Note: every value here is a machine-learned estimate of the named method's result; none was calculated or measured. Some random noise has been added.

Modelling an extra Hf atom between lattice sites trapped by the BiV complex in diamond-cubic Ge (#227) with ML-estimated DFT-HSE06, one finds that the sequential binding energy (energy with which the preformed neutral cluster holds one further neutral interstitial) is 2.9 eV.
ML-estimated DFT-HSE06 incremental interstitial binding energy for one Ta atom in an interstitial position trapped by a vacancy with two Zn on neighbouring lattice sites in diamond-cubic germanium (remark: all defects neutral): 2.60 eV.
The value we adopt for the ML-estimated DFT-HSE06 total cluster binding energy of a monovacancy with two Bi and two Se substituted in its first shell in diamond-cubic germanium (remark: all defects neutral) is about 7.66 eV.
Within ML-estimated DFT-HSE06, the binding energy of the added interstitial for interstitial Al held at a monovacancy with one Te substituted in its first shell in Ge (germanium) (remark: all defects neutral) comes to about 4.5 eV.
Turning to an extra O atom between lattice sites attached to the GeV complex in diamond cubic Si (Fd-3m), the ML-estimated DFT-HSE06 trap binding energy (last interstitial only, all species neutral, positive if trapped) amounts to 2.5 eV.
What does ML-estimated DFT-HSE06 give for the interstitial trapping energy of the defect in diamond cubic Si (Fd-3m) made by adding interstitial Hf to a vacancy decorated with four Bi on adjacent substitutional sites (remark: all defects neutral)? 0.8 eV.
When the complex formed by As on the Ge site and vanadium in an interstitial position in zincblende Si0.5Ge0.5 (ordered arrangement of the alloy atoms) is treated with ML-estimated DFT-HSE06, the pair binding energy for neutral defects (positive = bound) is 0.4 eV.
The ML-estimated DFT-HSE06 functional places the binding energy (positive if they attract) (between neutral defects) for a substitutional Zr atom paired with a substitutional Mn atom (Zr_Si–Mn_Si) in elemental silicon (Si) at 1.5 eV.
The ML-estimated DFT-HSE06 number for the pair binding energy (isolated defects minus complex) for neutral defects of a defect pair of an interstitial titanium atom and a substitutional phosphorus dopant in elemental silicon-I is 0.7 eV.
